{"formula": "GdAl4FeCu3", "sg": "Cmmm, orthorhombic", "xc": "ML-r²SCAN", "predicted VBM–CBM gap [eV]": 0.00}
{"formula": "Fm-3m MgS(100) on Fd-3m ZnGa2O4(100), fit 2", "xc": "ML-r2SCAN+rVV10 with HSE06 band edges", "VBO (MgS − ZnGa2O4) [eV]": 2.06}
{"formula": "NiIr gate on a-HfO2, with 7 interfacial O atoms per nm²", "xc": "ML-r²SCAN", "remark": "a learned potential made the glass; this method failed a lab check", "gate electrode EWF [eV]": 5.65}
{"formula": "Mg3SeO2", "sg": "Cmcm, orthorhombic", "case": "carriers: holes", "xc": "ML-HSE06 with spin-orbit coupling where it matters, averaged at 300 K, over all directions", "direction-averaged hole mass from HSE06 [m0]": 0.91}
{"formula": "Sc2Sn3Se13", "sg": "Cc, monoclinic", "xc": "ML-r2SCAN+rVV10", "heat of formation [eV atom⁻¹]": -0.69}
{"formula": "Y7TmIn7Ga28", "sg": "F-43m, cubic", "xc": "ML-r²SCAN", "ħω_p [eV]": 3.65}
{"formula": "La9Mn6Cu6Rh2", "sg": "I-4, tetragonal", "case": "neutral Cu-site vacancy, Cu-rich limit", "xc": "ML-r²SCAN", "energy of formation [eV]": 0.59}
{"formula": "La3CuMn4", "sg": "Pmmn, orthorhombic", "xc": "ML-r²SCAN", "ħω_p [eV]": 1.86}